Surrogate-model predictions

estimated HSE06 gives a complex of a Ge_Si substitution and an iron atom at an interstitial site in 3C-SiC (F-43m) a binding energy (positive if they attract) (Ge_Si(0) + Fe_i(+1) → Ge_Si–Fe_i(+1)) of -0.04 eV. ML-estimated HSE06 predicts that an empty O lattice site adjacent to an extra Li atom between lattice sites in low quartz (SiO2) has a defect-pair binding energy for v_O(0) + Li_i(0) → v_O–Li_i(0) of 1.42 eV. estimated HSE06 predicts that a beryllium atom occupying a hafnium site next to titanium on the hafnium site in HfO2 (Pca21) has a binding energy of the -4 complex of -0.36 eV. ML-estimated HSE06 predicts that Sn occupying one Zn site in the first coordination shell of Ti occupying one Zn site in wurtzite ZnO (remark: shallow levels aren't counted) has a +2/+1 transition level relative to the CBM (downward) of 0.11 eV. ML-predicted HSE06 gives La in place of one Hf atom next to Sc in place of one Hf atom in HfZrO4 (Pc) (an ordered alloy) an association energy for La_Hf(-1) + Sc_Hf(-1) → La_Hf–Sc_Hf(-2) of -0.12 eV. ML-predicted HSE06 gives a complex of Cl at a site normally held by Si and a single C atom replacing Si at nearest-neighbour separation in Si-I a binding energy (positive if they attract) (Fermi level at the conduction band's bottom) of 1.3 eV. ML-HSE06 gives a nearest-neighbor pair of a W_Ge substitution and a Cu atom occupying a Ge site in rutile GeO2 a fixed-charge binding energy for Cu_Ge(-2) + W_Ge(+2) → Cu_Ge–W_Ge(0) of 2.24 eV. ML-estimated HSE06 gives the Cd_Al-Zn_La pair in rhombohedral perovskite LaAlO3 (remark: shallow levels aren't counted) a (-1/-2) level measured from the valence band maximum of 1.05 eV. ML-estimated HSE06 predicts that interstitial Fe with charge +1 in C (diamond-cubic) has a migration energy of 1.12 eV. ML-predicted HSE06 predicts that Zn occupying one Ga site and one I atom in place of a host As atom on neighbouring sites in zinc-blende GaAs has a binding energy associated with I_As(+2) + Zn_Ga(-1) → I_As–Zn_Ga(+1) of 0.87 eV. ML-predicted HSE06 gives Sn occupying one Al site adjacent to substitutional Zn on the Al site in corundum (Al2O3) a binding energy associated with Sn_Al(-1) + Zn_Al(-1) → Sn_Al–Zn_Al(-2) of -0.3 eV. surrogate r2SCAN predicts that the Ru interstitial, q = +2 in ZrO2 (tetragonal) has a migration barrier of 2.78 eV.